Calculated results with some random noise added

## β-Ga2O3, nearest-neighbour pair of substitutional Mg on the Ga site and the Mg-on-Ga substitution
approximate HSE06 results
ε(+1/0) referenced to the valence band edge: 0.57 eV

## monoclinic HfO2, substitutional S on the O sublattice paired with interstitial F
approximate HSE06 results
remark: S_O–F_i can rearrange into a lower defect
ε(+2/+1) − E_V: 1.93 eV